Machine-learning estimates

ML-r2SCAN+rVV10 predicts that amorphous SiNaOx (Si:Na = 55:45) (remark: a learned potential made the glass) has a formation energy E_f of -2.73 eV atom⁻¹.

ML-r2SCAN+rVV10 gives the Ta(110)/1L ZrS2 contact an unrelaxed work of separation W_sep of 3.12 J/m².

ML-r2SCAN meta-GGA predicts that cubic Ru2TiSn (Fm-3m) has a bulk modulus B0 of 226 GPa.

an ML model of a learned potential predicts that amorphous La62As33Ta5 oxynitride with 40% N has a mass density of 5.76 g/cm^3.

ML-HSE06 hybrid DFT predicts that a (1 0 1)-oriented surface of tetragonal Ba3GeO5 (I4/mcm) (from the bulk band edges) has a valence band maximum below the vacuum level of 5.03 eV.

ML-r2SCAN+rVV10 with HSE06 band edges gives YFeO3(100)/GaP(110) a valence-band offset (YFeO3 minus GaP) of -2.35 eV.

ML-r2SCAN with HSE06 band edges gives a substitutional tungsten impurity at the tantalum site (WTa) in monoclinic YTaO4 (yttrium tantalate) (C2/c) (remark: further charges may be stable) a (0/-1) defect level above the top of the valence band of 4.60 eV.

ML-HSE06 + SOC predicts that the GaSb/In0.5625Al0.4375As0.6875Sb0.3125 heterojunction, strained to InAs (110) (remark: this method failed a lab check) has a valence-band offset (GaSb minus In0.5625Al0.4375As0.6875Sb0.3125) of 0.56 eV.